Estimates from a network trained on simulations for possibly hypothetical materials (not calculations)

Crystal & Space group & Method & Remark & Result \\
\hline
Rb3GdY2O6(40-1) surface & C2/m & ML-r2SCAN meta-GGA & - & E_vac − E_VBM 3.37 eV \\
interface of LaAl0.5Sc0.5O3 with Ba0.5Ca0.5TiO3, strained to BaSnO3 (001) & - & an ML model of a dielectric-dependent hybrid+SOC & this method failed a lab check & conduction band lineup (second layer measured from the first layer) -2.65 eV \\
Al2SnTe & Pmna & ML-r2SCAN meta-GGA & without LO-TO splitting & top zone-centre optical mode 360 cm⁻¹ \\
SbTc4Ge3 & C2/m & ML-r2SCAN meta-GGA & - & enthalpy of formation -0.02 eV atom⁻¹ \\